Surrogate-model predictions

At the ML-estimated r2SCAN+rVV10 level, Fm-3m Pt(100) on Pmc21 InGaN2(010) [wurtzite (10-10)] (remark: this method failed a lab check: work of separation) shows an interfacial work of separation of 3.15 J/m^2.

According to ML-estimated r2SCAN+rVV10, cubic Ge (111)/rhombohedral KDyS2 (0001) has an interfacial work of separation of 0.33 J/m^2.

At the ML-estimated r2SCAN+rVV10 level, tetragonal MnPd (110)/cubic FeCo (110) shows an interfacial work of separation of 3.84 J/m^2.

At the ML-estimated r2SCAN+rVV10 level, monoclinic TaSb2 (001)/trigonal Mg3Sb2 (10-11) (remark: this method failed a lab check: work of separation) shows an interfacial work of separation of 1.36 J/m^2.

According to ML-estimated r2SCAN+rVV10, Pt(111) on MoB(110) (α-MoB structure) (remark: this method has passed no lab check, and failed one on pairs that react) has an interfacial work of separation of 4.34 J/m^2.

According to ML-estimated r2SCAN+rVV10, Cmcm YGe(111) on R-3c Ni3C(01-12) has an interfacial work of separation of 3.29 J/m^2.

At the ML-estimated r2SCAN+rVV10 level, P-3m1 HfTe2(0001) on I4/mmm Pt2Si(101) shows an interfacial work of separation of 1.21 J/m^2.

At the ML-estimated r2SCAN+rVV10 level, tetragonal Pt2Si (101)/cubic HfW2 (111) shows an interfacial work of separation of 4.36 J/m^2.